| crystal | symmetry | case | functional | remark | result |
|---|---|---|---|---|---|
| CuScHfSe4 | Imma | Hf and Sc on each other's sites, charge: 0 | ML-r2SCAN | - | energy to exchange two nearby atoms 0.11 eV |
| Sr3Zn9Si8O28 | Pnma | temperature: 300 | ML-r2SCAN | - | mean lattice thermal conductivity with one isotope of each element at 300 K by the Boltzmann equation in r2SCAN 1.87 W/(m K) |
| Pm-3m NbO(100) on Pnma SnS(100) | - | - | ML-r²SCAN+rVV10 | this method failed a lab check | work of separation 2.18 J/m² |
| Bi2TeS2 | R3m, no. 160 | F dopant on a Te site (F(Te)), optimal growth conditions for forming the defect | ML-r²SCAN+rVV10 with HSE06 band edges | further charges may be stable | formation energy with Fermi level in mid gap 0.40 eV |
| amorphous SiO2/HfO2 interface modified by an oxide layer of 75 at.% Cs and 25 at.% Zr on a cation basis | - | - | ML-r2SCAN | a learned potential made the glass; this method failed a lab check; the HfO2 is largely crystalline | threshold shift -1.700 V |
| ScAlV2O6 | R3, no. 146 | - | ML-HSE06 | - | formation energy -3.05 eV per atom |
| amorphous Ge14Te67Se19 | - | - | ML-r²SCAN with HSE06's shift | a learned potential made the glass; this method failed a lab check | predicted Tauc gap 0.71 eV |
| AlPS4 | P-42c | Br on S's site | ML-r²SCAN+rVV10 with HSE06 band edges | further charges may be stable | transition level above valence band (+1/0) 1.37 eV |
| ZrSnN2 | R-3m, no. 166 | - | ML-HSE06 | - | predicted band gap 0.36 eV |
| Zn11Co3Ag2Pd3 | Cm, no. 8 | - | ML-r2SCAN | - | predicted band gap 0.00 eV |
| Se8H8S4 | P21/c, no. 14 | - | ML-r²SCAN+rVV10 | - | formation energy -0.01 eV per atom |
| KNdTe2(10-11) contacted by TiSi2(021) (Cmcm), lattice match 4 | - | - | ML-r²SCAN+rVV10 with HSE06 band edges | this method failed a lab check; 4f levels left out | electron barrier 0.59 eV |
| La2AgCuO2Te2 | P-4m2, no. 115 | - | ML-r2SCAN | - | formation energy -2.10 eV per atom |
| SrF2(110) on top of InSb(110) | - | - | ML-r²SCAN+rVV10 | this method failed a lab check | work of separation 0.35 J/m² |
| PbSnO3/PbZr0.25Ti0.75O3 on Sr0.5Ca0.5TiO3(001) | - | - | an ML model of a dielectric-dependent hybrid + SOC | this method failed a lab check | electron barrier from the first layer into the second -0.28 eV |
| RhPdAs | P4/nmm, no. 129 | - | ML-r2SCAN | - | phonon-limited resistivity at 300 K 17.7 μΩ cm |
| Hf5Si3 on 6H-SiC(000-1) | - | - | ML-r²SCAN with HSE06 band edges | this method failed a lab check | electron barrier 0.83 eV |
| junction between InxAl1−xAs (x = 0.9375) and InAs1−xPx (x = 0.5) grown on InP(001) | - | - | ML-HSE06 + SOC | this method failed a lab check | hole barrier from the first layer into the second 0.23 eV |
| Ta2RuPtSn2 | I-42d, no. 122 | In dopant on a Sn site (In(Sn)) | ML-HSE06 | further charges may be stable | transition level above valence band (0/-1) 0.01 eV |
| La2Si2O7(011) on top of MgO(100) | - | - | ML-r²SCAN+rVV10 | this method failed a lab check | work of separation 0.69 J/m² |
| Ga2AsP(100) [zincblende (110)] on top of Fe(110) | - | - | ML-r²SCAN+rVV10 | this method failed a lab check | work of separation 3.00 J/m² |
| amorphous Hf82Ta18 oxynitride with 53% N | - | - | ML-r²SCAN+rVV10 | a learned potential made the glass | Young's modulus 165 GPa |
| Mg2NF(001) contacted by Sn(110) | - | - | ML-r²SCAN+rVV10 with HSE06 band edges | this method failed a lab check | electron barrier 1.76 eV |
| V2FeGa3 | Cmmm, no. 65 | - | ML-r2SCAN | - | bulk modulus 127 GPa |
| C4H2N4S4 | C2/c, no. 15 | - | ML-HSE06 | - | predicted band gap 2.90 eV |
| AlGeCN | Pmn21, no. 31 | - | ML-HSE06 | - | formation energy -0.51 eV per atom |
| a-GaGeSeS (atomic ratio Ga:Ge:Se:S = 9:7:35:49) | - | - | ML-r²SCAN+D3 | a learned potential made the glass | formation energy -0.11 eV/atom |
| BaIrP | P213, no. 198 | - | ML-r²SCAN+rVV10 | - | bulk modulus 106 GPa |
| KNi2CoO4(021) surface | Cmmm, no. 65 | - | ML-RPBE | - | adsorption energy of H by RPBE -0.35 eV |
| FrYMgCl6 | C2/c, no. 15 | - | ML-r²SCAN+rVV10 | - | hole mass 7.6 m_e |
| NiMn2WO6 | P21/c, no. 14 | - | ML-HSE06 | - | predicted band gap 2.99 eV |
| Mo2RhB2 | Pnnm | (112) surface | ML-r2SCAN | - | surface energy 2.77 J/m² |